Predictions of a model fitted to DFT for possibly hypothetical materials.

Within ML-r²SCAN, the amorphous alumina/zirconium interface, interfacial oxygen 2 nm⁻² (remark: a learned potential made the glass) is found to have a W_sep (unrelaxed) of 3.30 J/m^2.
Within ML-r²SCAN, crystalline MoRe on amorphous ZrO2 with 7 O/nm² between them (remark: a learned potential made the glass) is found to have a W_sep (unrelaxed) of 2.74 J/m^2.
Within ML-r²SCAN, Au3Ni on amorphous HfSiO4 (remark: a learned potential made the glass) is found to have a W_sep (unrelaxed) of 0.38 J/m^2.
Within ML-r²SCAN, IrRh on amorphous HfO2 (remark: a learned potential made the glass) is found to have a W_sep (unrelaxed) of 1.77 J/m^2.
Within ML-r²SCAN, largely disordered Y3Ta on amorphous HfO2 with 7 O/nm² between them (remark: a learned potential made the glass) is found to have a W_sep (unrelaxed) of 3.63 J/m^2.
the amorphous hafnium oxide/NbCd interface was studied in ML-r²SCAN (remark: a learned potential made the glass), where its W_sep (unrelaxed) equals 0.87 J/m^2.
Within ML-r²SCAN, the amorphous zirconia/crystalline MoTiC₂ interface, interfacial oxygen 7 nm⁻² (remark: a learned potential made the glass) is found to have a W_sep (unrelaxed) of 3.18 J/m^2.
the amorphous alumina/Ta₃Ni interface was studied in ML-r²SCAN (remark: a learned potential made the glass), where its W_sep (unrelaxed) equals 2.81 J/m^2.
Within ML-r²SCAN, the amorphous zirconia/largely disordered AlZr interface (remark: a learned potential made the glass) is found to have a W_sep (unrelaxed) of 3.45 J/m^2.
the amorphous silica/Pd₃Ni interface was studied in ML-r²SCAN (remark: a learned potential made the glass), where its W_sep (unrelaxed) equals 0.52 J/m^2.
Within ML-r²SCAN, the amorphous hafnium oxide/Y₃Al interface (remark: a learned potential made the glass) is found to have a W_sep (unrelaxed) of 3.72 J/m^2.
MgCd on amorphous HfO2 was studied in ML-r²SCAN (remark: a learned potential made the glass), where its W_sep (unrelaxed) equals 1.75 J/m^2.